ML-DFT-r2SCAN predicts that CaY2Pd4In in R-3m has an absorptance averaged over the solar spectrum in the opaque limit of 36.6 %.
ML-r2SCAN and r2SCAN+rVV10 predicts that Br₇GeLi₂SnTl in P-1 has a refraction index of 2.14.
ML-DFT-r2SCAN predicts that Ag₂Ca₂W₃ in C2/m has a resistivity–mean free path product along the worst axis of 64 ×10⁻¹⁶ Ω m².
ML-DFT-r2SCAN gives Sc2RuSnSi in C2/m an imaginary permittivity ε″ at 633 nm of 18.0.
ML-DFT-r2SCAN predicts that N₂₅Na₁₂Pu₉Sc₇ in Imm2 has a magnetic moment per atom of 0.497 Bohr magnetons per atom.
ML-DFT-r2SCAN gives K₂NaO₁₂P₃Tl₂ in C2/c a r2SCAN band gap without spin-orbit coupling of 2.50 eV.
ML-DFT-r2SCAN predicts that GaLa₆PbPt₆Sb₄ in Cmmm has a Debye temperature T_D of 209 K.
ML-DFT-r2SCAN gives In₃S₄ in C2/m a magnetic moment per atom of 0.000 Bohr magnetons per atom.
ML-r2SCAN+rVV10 with HSE06 band edges gives a trigonal HfS₂(0001)/cubic K₂S(111) stack, lattice match 2 a CBM of the film relative to the substrate of -2.57 eV.
ML-DFT-r2SCAN gives LaRhSn₄ in P2/c a resistivity–mean free path product along the worst axis of 36.9 ×10⁻¹⁶ Ω m².
ML-DFT-r2SCAN gives ordered Ba₀.₅Ca₁.₅Pt in C2/m a resistivity–mean free path product along the worst axis of 51 ×10⁻¹⁶ Ω m².
ML-r2SCAN+rVV10 shifted to the HSE06 gap gives As₂Au₂Cs₃Rb in Pm a direct optical absorption onset E_onset at 10 μm⁻¹ of 2.21 eV.
ML-r2SCAN+rVV10 predicts that amorphous Ga₁₈Ge₉Sb₃₃Te₄₀ (remark: a learned potential made the glass) has an average bond length of 2.752 Å.
ML-DFT-r2SCAN gives Y6Rh2Pd in P-31m a stiffness coefficient c13 of 45 GPa.
ML-r2SCAN+U shifted to the HSE06 gap predicts that PuSiO5 in Pbcm has a refractive index at 589 nm for light polarized along c of 1.99.
ML-DFT-r2SCAN gives CsH₆P in R-3 a widest phononic band gap of 772 cm-1.